Please note that all values here are machine-learned estimates of the indicated method's results, not actual calculations or measurements. Some random noise has been added.

In the case of a film of Al(111) on tetragonal zirconia-type HfO2(101) with O at 11.1 atoms per nm² at the interface (remark: not checked against measurements), the relaxed work of adhesion from ML-estimated r2SCAN is 1.7 J/m2.
For Au(111) deposited over 0.80 ML of Zr on BeO(11-20) (wurtzite structure) (remark: this method failed a lab check: a work of adhesion's change between two substrates), the relaxed separation energy per unit area expected from ML-estimated r2SCAN+rVV10 is 2.26 J/m².
We report the ML-estimated r2SCAN+rVV10 impurity-modified work of separation for Ag(111)/pseudobrookite-type Ta3N5(011) with H at 6.2 atoms per nm² between film and substrate (remark: this method failed its lab check) as about 0.59 J/m².
The ML-estimated r2SCAN+rVV10 prediction for the relaxed adhesion energy (work per area to split the interface, minimized over which surface keeps the impurity) of a layer of Au(001) on a substrate of rhombohedral MoB2-type MoB2(10-14) with 2.9 S atoms per square nanometre sandwiched between them (remark: this method has passed no lab check, and failed one on pairs that react) is about 1.3 J/m2.
The ML-estimated r2SCAN result for the relaxed work of adhesion of rutile-type GeO2(101) coated with Ag(111), with 1.00 ML of O at the boundary (remark: not checked against measurements) is 0.3 J/m2.
What does ML-estimated r2SCAN+rVV10 give for the relaxed adhesion energy (work per area to split the interface, minimized over which surface keeps the impurity) of the In(101)-on-Mo-ended cubic perovskite-type SrMoO3(001) interface carrying Cl at 0.38 monolayer coverage (remark: this method has passed no lab check, and failed one on pairs that react)? 0.9 J/m2.
Within ML-estimated r2SCAN+rVV10, the separation energy per unit area (after relaxation, impurity kept on the side that minimizes the energy) for a layer of Ta(110) on a substrate of orthorhombic perovskite-type YAlO3(100) with an amount of H equivalent to 0.30 ML sandwiched between them (remark: this method failed a lab check: a work of adhesion's change between two substrates) comes to 1.8 J/m².
Method: ML-estimated r2SCAN; property: work of adhesion (energy per area to part the interface into relaxed surfaces, leaving the impurity where the energy is lower); structure: the Cr(110)/Ta2C(0001) (anti-CdI2 structure) interface after the addition of H at 4.4 atoms per nm² (remark: not checked against measurements); value: about 5.1 J/m2.
The ML-estimated r2SCAN relaxed interfacial work of separation for the NiAl(110)-on-K-ended KMgF3(001) (cubic perovskite structure) interface carrying C impurities at 5.3e14 cm⁻² (remark: not checked against measurements) is 0.6 J/m².
Note that the ML-estimated r2SCAN+rVV10 work of separation after relaxation for Cu(001) on N-ended TaN(0001) (tungsten carbide structure) with F impurities at 2.9e14 cm⁻² trapped beneath the film (remark: this method has passed no lab check, and failed one on pairs that react) is about 2.0 J/m².
Our ML-estimated r2SCAN estimate of the relaxed work of separation (impurity left on the energetically preferred surface) for Ag(001) bonded to wurtzite-type ZnO(10-10) with an amount of Mg equivalent to 0.58 ML in between (remark: not checked against measurements) is 2.0 J/m².
For a layer of Al(001) on a substrate of C40-type TaSi2(11-21) with 6.1e14 atoms/cm² of C sandwiched between them (remark: this method has passed no lab check, and failed one on pairs that react), we find the ML-estimated r2SCAN+rVV10 work of separation after relaxation to be about 1.94 J/m².
